Machine-learning estimates, not calculations

[ML-predicted r2SCAN+rVV10] P6/mmm LaCu2(10-11) on P63/mmc Nb2GaC(0001): work of separation W_sep = 3.2 J/m^2
[ML-predicted r2SCAN+rVV10] hexagonal NbGe2(0001)/cubic K(111): work of separation W_sep = 0.89 J/m^2
[ML-predicted r2SCAN+rVV10] hexagonal WC(10-11)/tetragonal NbP(101): work of separation W_sep = 3.75 J/m^2
[ML-predicted r2SCAN+rVV10] F-43m ZrCoBi(110) on Fd-3m ZnRh2O4(110): work of separation W_sep = 3.47 J/m^2
[ML-predicted r2SCAN+rVV10] rhombohedral Bi4Se3(0001)/tetragonal CaCrO4(100) (remark: this method failed a lab check: work of separation): work of separation W_sep = 0.38 J/m^2
[ML-predicted r2SCAN+rVV10] cubic Ti3AlN(110)/cubic ScAl3(110): work of separation W_sep = 4.51 J/m^2
[ML-predicted r2SCAN+rVV10] Pm-3m MgPd(111) on P63/mmc SrCuAs(11-20) (remark: this method failed a lab check: work of separation): work of separation W_sep = 2.14 J/m^2
[ML-predicted r2SCAN+rVV10] tetragonal Hf3Ge2(111)/cubic Pt(100): work of separation W_sep = 5.56 J/m^2
[ML-predicted r2SCAN+rVV10] orthorhombic Cu3Al(001)/orthorhombic LaAsTe(001) (remark: this method failed a lab check: work of separation): work of separation W_sep = 1.39 J/m^2
[ML-predicted r2SCAN+rVV10] hexagonal Ti(10-11)/tetragonal NbIr(100): work of separation W_sep = 5.87 J/m^2
[ML-predicted r2SCAN+rVV10] P-421c Pd4Se(110) on P-3m1 Ho2O2Se(01-11) (remark: this method failed a lab check: work of separation): work of separation W_sep = 1.51 J/m^2
[ML-predicted r2SCAN+rVV10] C2/c Cu6Sn5(100) on I41/amd CaCrO4(101) (remark: this method failed a lab check: work of separation): work of separation W_sep = 0.82 J/m^2